Approximate values from a learned model for real and hypothetical materials (not calculations)

monoclinic Ba<sub>3</sub>V<sub>8</sub>As<sub>4</sub>Pd<sub>16</sub>N<sub>8</sub> (Cm, no. 8) by ML-r2SCAN -> absorptive part of the interband relative permittivity at 3 eV 12.4
Sc2CoCu (P4/mmm) by ML-r2SCAN -> absorptive part of the interband relative permittivity at 3 eV 10.8
IrPt2Al3 (P4/mmm) by ML-r2SCAN -> absorptive part of the interband relative permittivity at 3 eV 9.0
monoclinic Sc<sub>8</sub>TcIr<sub>2</sub> (C2/m, no. 12) by ML-r2SCAN -> absorptive part of the interband relative permittivity at 3 eV 14.9
monoclinic Mg<sub>2</sub>In<sub>5</sub>Bi<sub>4</sub> (P2/m, no. 10) by ML-r²SCAN+rVV10 -> absorptive part of the interband relative permittivity at 3 eV 12.6
tetragonal YScMn<sub>2</sub>Cr<sub>4</sub>Mo<sub>2</sub> (P4/nmm, no. 129) by ML-r2SCAN -> absorptive part of the interband relative permittivity at 3 eV 19.4
Ni4AuIn (F-43m) by ML-r2SCAN -> absorptive part of the interband relative permittivity at 3 eV 9.1
orthorhombic lutetium monogermanide (Pnma, no. 62) by ML-r2SCAN -> absorptive part of the interband relative permittivity at 3 eV 16.7
Sr2ZnGa2 (C2/m) by ML-r2SCAN -> absorptive part of the interband relative permittivity at 3 eV 10.1
orthorhombic YMg<sub>4</sub>Pd (Pmma, no. 51) by ML-r2SCAN -> absorptive part of the interband relative permittivity at 3 eV 6.56
tetragonal Ba<sub>2</sub>Sr<sub>2</sub>ZnGaSi<sub>8</sub>Rh<sub>6</sub> (P4/mmm, no. 123) by ML-r2SCAN -> absorptive part of the interband relative permittivity at 3 eV 9.4
tetragonal Ga<sub>15</sub>Si<sub>12</sub>Ge<sub>24</sub>B<sub>2</sub> (P4/mmm, no. 123) by ML-r2SCAN -> absorptive part of the interband relative permittivity at 3 eV 20.4
orthorhombic Hf<sub>2</sub>AuO (Cmcm, no. 63) by ML-r2SCAN -> absorptive part of the interband relative permittivity at 3 eV 11.3
orthorhombic Ba<sub>2</sub>Cu<sub>5</sub>Ga<sub>5</sub> (Pmmm, no. 47) by ML-r2SCAN -> absorptive part of the interband relative permittivity at 3 eV 10.0
orthorhombic ScFe<sub>6</sub>Co<sub>7</sub>AsP<sub>7</sub> (Ima2, no. 46) by ML-r2SCAN -> absorptive part of the interband relative permittivity at 3 eV 14.2
hexagonal YZn<sub>3</sub>Sn<sub>5</sub>Ge<sub>6</sub> (P6<sub>3</sub>/mmc, no. 194) by ML-r2SCAN -> absorptive part of the interband relative permittivity at 3 eV 20.5
Ba10Sn4Pt2Au5 (C2/m) by ML-r2SCAN -> absorptive part of the interband relative permittivity at 3 eV 7.72
GdFe3Be2 (P6/mmm) by ML-r2SCAN -> absorptive part of the interband relative permittivity at 3 eV 13.6
cubic Ba<sub>2</sub>InSnO<sub>6</sub> (Fm-3m, no. 225) by ML-r2SCAN -> absorptive part of the interband relative permittivity at 3 eV 0.180
monoclinic NbLiB<sub>4</sub> (Pm, no. 6) by ML-r2SCAN -> absorptive part of the interband relative permittivity at 3 eV 11.5
rhombohedral ordered Mg<sub>0.5</sub>Zn<sub>0.5</sub>Ni<sub>2</sub>Al (R-3m, no. 166) by ML-r2SCAN -> absorptive part of the interband relative permittivity at 3 eV 8.0
tetragonal Ba<sub>3</sub>Ir<sub>6</sub>Pt<sub>2</sub>Rh<sub>4</sub> (P4<sub>2</sub>/mmc, no. 131) by ML-r2SCAN -> absorptive part of the interband relative permittivity at 3 eV 13.3
monoclinic LaY<sub>3</sub>Mn<sub>3</sub>Br<sub>5</sub> (C2/m, no. 12) by ML-r²SCAN+rVV10 -> absorptive part of the interband relative permittivity at 3 eV 6.05
monoclinic Zr<sub>2</sub>Mo<sub>2</sub>Sn (P2/m, no. 10) by ML-r2SCAN -> absorptive part of the interband relative permittivity at 3 eV 22.1